Estimates, from a fitted model

Columns: ML-estimated average volume per atom [Å³]; ML-estimated temperature of fusion [kelvin]
MgB$_{2}$C$_{2}$ 9.04 2049
P21/c Na2LiCrC6B6 9.63 1764
Hg$_{6}$Sb$_{5}$Br$_{6.86}$Cl$_{0.14}$ 30.8 559
InWO$_{4}$Cl 17.86 1301
AlFeC5Cl3O5 19.12 628
RbPbSe$_{2}$Li$_{5}$ 22.3 1128
PrAs$_{4}$H$_{4}$NO$_{8}$F$_{8}$ 13.12 572
LaBN 14.30 2079
Na$_{3}$Nd$_{14}$Ta$_{6}$Te$_{36}$ 29.3 1496
La$_{3}$ZnSnSe$_{7}$ 26.4 1448
C2H6Mg 9.27 468
PH$_{2}$ 13.60 230
Zn$_{3}$As$_{3}$P 19.90 1004
AlCoHg2Se4 24.7 1101
C0.98O0.02SeClF3 18.49 265
C$_{22}$H$_{2}$Cl$_{10}$O$_{2}$Se$_{3}$ 16.55 537